Machine-learning estimates, not calculations

At the ML-estimated r2SCAN+rVV10 level, P-3m1 CaMg2Bi2(0001) on R-3m Ba2NF(0001) shows an interface separation energy of 0.91 J m⁻². According to ML-estimated r2SCAN+rVV10, Fm-3m Cu(100) on P6/mmm ThNi2(10-10) has an interface separation energy of 3.8 J m⁻². According to ML-estimated r2SCAN+rVV10, a LaH2(110)/hexagonal YSi2(10-10) junction has an interface separation energy of 1.48 J m⁻². According to ML-estimated r2SCAN+rVV10, Pm-3m ThRh3(111) on Cmc21 Si2N2O(010) (remark: this method failed a lab check: work of separation) has an interface separation energy of 2.76 J m⁻².